Machine-learning estimates for real and hypothetical materials (not simulated directly):

compound, symmetry, functional, energy at which direct absorption first reaches 10 per micrometre [eV]
BiLi2AlSe4, "I-42m, #121", ML-r2SCAN shifted to the HSE06 gap + SOC, 1.96
ordered Cs1.5Na0.5CeTe3, "C2/m, #12", ML-r2SCAN shifted to the HSE06 gap + SOC, 1.66